Surrogate-model predictions

ML-estimated r2SCAN+rVV10 gives I-42d CdSnAs2(100) on Pbcn Rh2S3(100) a work of separation of 0.92 J/m².
ML-estimated r2SCAN+rVV10 predicts that Na(111) (Im-3m) with a V$_3$Sn(100) (Pm-3n) overlayer has a work of separation of 1.2 J/m².
ML-estimated r2SCAN+rVV10 predicts that Fm-3m KH(100) on F-43m InAs(100) has a work of separation of 0.55 J/m².
ML-estimated r2SCAN+rVV10 predicts that Li$_2$Se(111) (Fm-3m) with a MgAg(111) (Pm-3m) overlayer (remark: this method failed a lab check: work of separation) has a work of separation of 0.64 J/m².
ML-estimated r2SCAN+rVV10 predicts that P-3m1 Ag2F(10-10) on I-42m Cu2CdGeTe4(110) (remark: this method failed a lab check: work of separation) has a work of separation of 0.97 J/m².
ML-estimated r2SCAN+rVV10 gives HfSi(210) (Pnma) with a NbGa$_3$(001) (I4/mmm) overlayer a work of separation of 2.75 J/m².
ML-estimated r2SCAN+rVV10 gives P4/mbm Nb3B2(100) on Fm-3m NaI(110) (remark: this method failed a lab check: work of separation) a work of separation of 1.08 J/m².
ML-estimated r2SCAN+rVV10 gives SrCN$_2$(01-12) (R-3m) with a Mo(100) (Im-3m) overlayer (remark: this method failed a lab check: work of separation) a work of separation of 1.27 J/m².
ML-estimated r2SCAN+rVV10 gives La(111) bonded to BaO-ended cubic perovskite-type BaZrO$_3$(001) (remark: this method failed a lab check: a work of adhesion's change between two substrates) a work of separation of 1.09 J/m².
ML-estimated r2SCAN+rVV10 gives ErAs(100) (Fm-3m) with a PrPt$_2$(100) (Fd-3m) overlayer a work of separation of 2.04 J/m².
ML-estimated r2SCAN+rVV10 gives FeAs$_2$(010) (Pnnm) with a CoAl$_2$O$_4$(100) (Fd-3m) overlayer a work of separation of 1.15 J/m².
ML-estimated r2SCAN+rVV10 predicts that CuAl$_2$(211) (I4/mcm) with a V(110) (Im-3m) overlayer has a work of separation of 4.28 J/m².
ML-estimated r2SCAN+rVV10 predicts that Ni$_3$P(110) (I-4) with a Ni$_2$In$_3$(0001) (P-3m1) overlayer has a work of separation of 2.1 J/m².
ML-estimated r2SCAN+rVV10 predicts that TeO$_3$(01-12) (R-3c) with a NbAu$_2$(10-10) (P6/mmm) overlayer (remark: this method failed a lab check: work of separation) has a work of separation of 7.06 J/m².
ML-estimated r2SCAN+rVV10 predicts that RbN$_3$(112) (I4/mcm) with a GeSe(100) (Pnma) overlayer has a work of separation of 0.28 J/m².
ML-estimated r2SCAN+rVV10 predicts that LiF(100) (Fm-3m) with a Sr$_3$P$_4$(010) (Fdd2) overlayer has a work of separation of 0.38 J/m².